Within ML-HSE06, Rb2CuAlO4 (space group Pmn2_1, #31) is found to have a predicted bandgap energy of 2.75 eV.